Surrogate-model predictions

## monoclinic HfO2 (space group P21/c), Lu on Hf's site next to Mg on Hf's site
ML-HSE results
complex binding energy for (Lu_Hf–Mg_Hf)^× from Lu_Hf′ + Mg_Hf^• (isolated defects minus complex): 0.74 eV